β-MoTe₂ (001)/perovskite YScO₃ (100)
functional: ML-r²SCAN+rVV10
remark: this method failed a lab check
ideal work of separation (W_sep): 0.39 J/m²

Ag₂AuPSe₄ (space group Pmn2₁), V_Se center
functional: ML-DD-RSH-CAM
remark: further charges may be stable
charge-state transition level (0/1−) referenced to the VBM: 1.11 eV

MnRhO₄ (space group Cmmm)
functional: ML-r²SCAN
elastic shear modulus: 104 GPa

AlW/amorphous ZrO₂
functional: ML-r²SCAN
remark: a learned potential made the glass
unrelaxed work of separation: 2.31 J/m²